Note: every value here is a machine-learned estimate of the named method's result; none was calculated or measured. Some random noise has been added.

The binding energy of the complex for neutral pair from neutral constituents (> 0 is attractive) for a defect pair of fluorine incorporated on the germanium sublattice and carbon incorporated on the germanium sublattice (FGe–CGe) in zincblende Si0.5Ge0.5 (F-43m, #216, alloy with ordered site occupancy), according to estimated HSE06, is 0.74 eV.
Within the estimated r²SCAN+rVV10 approximation, the relaxed separation energy per unit area for an interface holding sulfur at 3/4 monolayer coverage between Pt(111) and SiO$_2$(001) (α-cristobalite structure) (remark: this method failed a lab check: a work of adhesion's change between two substrates) takes the value about 0.5 J m-2.
The estimated r2SCAN functional places the segregation energy per atom (most stable interface position minus a position inside the semiconductor) for a single chromium interstitial sitting between the Cr (bcc) film and the SiGe(001) surface (remark: an idealized interface) at -2.1 eV.
Using estimated r2SCAN, we find that the bulk-to-interface transfer energy (dopant energy at the best interface site minus that in the semiconductor) for an extra gold atom between lattice sites in the interfacial region of ZrH (relaxed from COD 1540981)/Si(110) (remark: an idealized interface) is -3.31 eV.
For an interface between ZrGe$_2$ and Ge(001) containing zinc on a host lattice site (remark: an idealized interface), the minimum segregation energy (interface minus semiconductor interior, at the most favourable site) at the estimated r2SCAN level of theory is -0.68 eV.
Estimated HSE06 puts the binding energy (positive if they attract) (between neutral defects) for interstitial Li next to interstitial S in α-quartz SiO2 (P3221) at 3.8 eV.
We consider a complex of Pd in an interstitial position and Zr on the Ge site (Pd$_{i}$–Zr$_{Ge}$) in zinc-blende Si$_{0.5}$Ge$_{0.5}$ (ordered alloy), for which the estimated HSE06 E$_b$ (isolated defects minus complex) for neutral defects is about 2.3 eV.
When TiAl(101) on YF$_3$(010) (β-YF3 type) with a sheet density of 2.7e14 sulfur atoms per cm² where the two meet (remark: not checked against measurements) is treated with estimated r2SCAN, the relaxed film-substrate work of separation is 0.1 J m-2.
The entry for Se on As's site next to Si on As's site in zinc-blende AlAs (F-43m) records the estimated HSE06 binding energy for neutral pair from neutral constituents (positive = bound) as 1.6 eV.
The estimated HSE06 functional places the association energy (positive means attraction) for neutral pair from neutral constituents for the Co(i)-Ru(i) associate in diamond cubic Si (Fd-3m) at 1.5 eV.
The incremental binding energy (separate cluster and interstitial minus the combined complex, all neutral) for a vacant site bordered by one Sb in substitutional positions in diamond-cubic Ge (Fd-3m) after capturing an interstitial manganese atom, according to estimated HSE06, is 3.57 eV.
The binding energy (positive if they attract) (between neutral defects) obtained with estimated HSE06 for Cu on Y's site next to Zr on Y's site in cubic Y2O3 (Ia-3) is about 3.8 eV.
In the case of the Li(Si)–Hᵢ center in 3C-silicon carbide (F4̄3m, no. 216), the binding energy of the complex (positive = bound) for neutral defects from estimated HSE06 is about 3.78 eV.
Modelling the a-Al$_{0.5}$Ca$_{0.5}$O$_{0.91}$N$_{0.23}$/Si$_3$Ge(001) interface with substitutional sulfur (remark: an idealized interface; a learned potential made the glass) with estimated r2SCAN, one finds that the minimum segregation energy (interface minus semiconductor interior, at the most favourable site) is -1.18 eV.
As for a single silver interstitial sitting between the a-Al$_{0.8}$Y$_{0.2}$O$_{1.5}$ film and the Ge(001) surface (remark: an idealized interface; a learned potential made the glass), the interfacial segregation energy with estimated r2SCAN comes out at about -1.1 eV.
The estimated HSE06 result for the pairing energy (energy cost of separating the pair) for neutral pair from neutral constituents of the vacancy–Hf complex (V_Ga–Hf_Ga) in wurtzite GaN is 2.7 eV.
